Estimated by a model fitted to DFT

{"formula": "film of cubic Cu3Au (110) on rhombohedral B6P (10-11)", "xc": "ML-predicted r²SCAN+rVV10", "remark": "this method failed a lab check: work of separation", "work of separation [J m-2]": 3.06}
{"formula": "film of cubic SrZrO3 (110) on orthorhombic ThSe2 (100)", "xc": "ML-predicted r²SCAN+rVV10", "work of separation [J m-2]": 1.17}
{"formula": "interface between Cu3Au (111) and Sn-ended Ti2SnC (0001)", "xc": "ML-predicted r²SCAN+rVV10", "remark": "this method has passed no lab check, and failed one on pairs that react", "work of separation [J m-2]": 2.38}
{"formula": "film of orthorhombic Pd3B (001) on tetragonal CoPt (001)", "xc": "ML-predicted r²SCAN+rVV10", "work of separation [J m-2]": 3.48}
{"formula": "film of kagome CoSn (20-21) on tetragonal TiAl (101)", "xc": "ML-predicted r²SCAN+rVV10", "work of separation [J m-2]": 3.14}
{"formula": "film of tetragonal InGaSb2 (001) [zincblende (100)] on hexagonal MnTe (10-10)", "xc": "ML-predicted r²SCAN+rVV10", "work of separation [J m-2]": 0.54}
{"formula": "film of tetragonal W2B (001) on cubic CsCl (100)", "xc": "ML-predicted r²SCAN+rVV10", "remark": "this method failed a lab check: work of separation", "work of separation [J m-2]": 0.91}
{"formula": "Ce(111) on MoC(10−11) (tungsten carbide structure)", "xc": "ML-predicted r²SCAN+rVV10", "remark": "this method has passed no lab check, and failed one on pairs that react", "work of separation [J m-2]": 3.48}
{"formula": "film of trigonal IrGe4 (0001) on orthorhombic Ag3Sn (100)", "xc": "ML-predicted r²SCAN+rVV10", "work of separation [J m-2]": 1.86}
{"formula": "film of cubic ZnSe (100) on rock-salt KI (100)", "xc": "ML-predicted r²SCAN+rVV10", "work of separation [J m-2]": 0.3}
{"formula": "Fm-3m HfC(100) on Pnma CuSbS2(100)", "xc": "ML-predicted r²SCAN+rVV10", "remark": "this method failed a lab check: work of separation", "work of separation [J m-2]": 1.11}
{"formula": "P21/m HfSe3(001) on I4/mmm K2HgO2(001)", "xc": "ML-predicted r²SCAN+rVV10", "work of separation [J m-2]": 0.28}
{"formula": "film of C15 NdPt2 (100) on hexagonal LaGa2 (0001)", "xc": "ML-predicted r²SCAN+rVV10", "work of separation [J m-2]": 2.97}
{"formula": "P4/mcc NbTe4(111) on I41/amd Sn(110)", "xc": "ML-predicted r²SCAN+rVV10", "work of separation [J m-2]": 0.73}
{"formula": "film of monoclinic Nb6C5 (11-1) on hcp Os (10-10)", "xc": "ML-predicted r²SCAN+rVV10", "work of separation [J m-2]": 4.38}
{"formula": "film of cubic Co2MnGa (100) on tetragonal AlInP2 (001) [zincblende (100)]", "xc": "ML-predicted r²SCAN+rVV10", "remark": "this method failed a lab check: work of separation", "work of separation [J m-2]": 2.31}
{"formula": "film of cubic ZrC (100) on cubic Rb2PbCl6 (100)", "xc": "ML-predicted r²SCAN+rVV10", "remark": "this method failed a lab check: work of separation", "work of separation [J m-2]": 0.36}
{"formula": "film of cubic Bi2Sn2O7 (110) on cubic La2Hf2O7 (110)", "xc": "ML-predicted r²SCAN+rVV10", "work of separation [J m-2]": 2.56}
{"formula": "Fm-3m CrN(100) on Fd-3m Ge(110)", "xc": "ML-predicted r²SCAN+rVV10", "work of separation [J m-2]": 0.98}
{"formula": "film of tetragonal CoSn2 (100) on cubic GaN (111)A", "xc": "ML-predicted r²SCAN+rVV10", "remark": "this method failed a lab check: work of separation", "work of separation [J m-2]": 2.34}
{"formula": "film of fluorite-type NiSi2 (111) on fcc Al (111)", "xc": "ML-predicted r²SCAN+rVV10", "work of separation [J m-2]": 1.8}
{"formula": "film of cubic Fe (110) on tetragonal Ta3B2 (111)", "xc": "ML-predicted r²SCAN+rVV10", "work of separation [J m-2]": 4.89}
{"formula": "film of hexagonal NbN (10-10) on rhombohedral NiS (11-20)", "xc": "ML-predicted r²SCAN+rVV10", "work of separation [J m-2]": 0.95}
{"formula": "film of cubic ScPt (111) on fcc Au (110)", "xc": "ML-predicted r²SCAN+rVV10", "work of separation [J m-2]": 3.49}